Estimates from a network trained on simulations for known or invented materials (not simulated directly).

F on O's site in C6H5K2NaO7 in P-1 was studied in ML-HSE06 (remark: further charges may be stable), where its transition level above valence band (0/-1) equals 3.66 eV.

Within ML-HSE06, a native magnesium interstitial (Mg_i) in orthorhombic ordered Hg0.5Mg0.5Te in Pna2_1 (remark: further charges may be stable) is found to have a transition level above valence band (0/-1) of 1.78 eV.

Within ML-r²SCAN+rVV10 with HSE06 band edges, a native vanadium interstitial in cubic Cu3VS4 in P-43m (remark: further charges may be stable) is found to have a transition level above valence band (0/-1) of 1.63 eV.

Within ML-DD-RSH-CAM, O vacancy in Ca2GaTaO6 in I4/m (remark: further charges may be stable) is found to have a transition level above valence band (0/-1) of 5.88 eV.

Al on Sn's site in Be2SnGeAs4 in I-4 was studied in ML-HSE06 (remark: further charges may be stable), where its transition level above valence band (0/-1) equals 0.03 eV.

Germanium substituting for phosphorus (Ge_P) in monoclinic cadmium tetraphosphide in P2_1/c was studied in ML-HSE06 (remark: further charges may be stable), where its transition level above valence band (0/-1) equals 0.00 eV.

Manganese substituting for platinum (Mn_Pt) in orthorhombic platinum(IV) oxide in Pnnm was studied in ML-HSE06 (remark: further charges may be stable), where its transition level above valence band (0/-1) equals 1.17 eV.

A native phosphorus interstitial (P_i) in orthorhombic GePTe in Pnna was studied in ML-r²SCAN with HSE06 band edges (remark: further charges may be stable), where its transition level above valence band (0/-1) equals 1.01 eV.

B on N's site in KNO3 in R3m was studied in ML-HSE06 (remark: further charges may be stable), where its transition level above valence band (0/-1) equals 2.77 eV.

Indium substituting for oxygen (In_O) in rhombohedral Ba2SrTeO6 in R-3 was studied in ML-DD-RSH-CAM (remark: further charges may be stable), where its transition level above valence band (0/-1) equals 5.04 eV.

N on O's site in NiPtC2N2O2 in C2/m was studied in ML-HSE06 (remark: further charges may be stable), where its transition level above valence band (0/-1) equals 1.20 eV.

Antisite indium on the iron sublattice (In_Fe) in monoclinic FeInIrS5 in C2/m was studied in ML-r²SCAN with HSE06 band edges (remark: further charges may be stable), where its transition level above valence band (0/-1) equals 1.20 eV.

Nitrogen substituting for oxygen (N_O) in triclinic strontium peroxide in P1 was studied in ML-HSE06 (remark: further charges may be stable), where its transition level above valence band (0/-1) equals 3.12 eV.

Nickel substituting for magnesium (Ni_Mg) in rhombohedral ordered Mg0.2Cd0.8Te in R3m was studied in ML-r²SCAN+rVV10 with HSE06 band edges (remark: further charges may be stable), where its transition level above valence band (0/-1) equals 1.28 eV.

Fluorine substituting for oxygen (F_O) in monoclinic C12H11ClFeO in P2_1 was studied in ML-r²SCAN with HSE06 band edges (remark: further charges may be stable), where its transition level above valence band (0/-1) equals 3.48 eV.

Aluminum substituting for silicon (Al_Si) in monoclinic Ge3SiTe5 in P2_1/c was studied in ML-DD-RSH-CAM (remark: further charges may be stable), where its transition level above valence band (0/-1) equals 0.00 eV.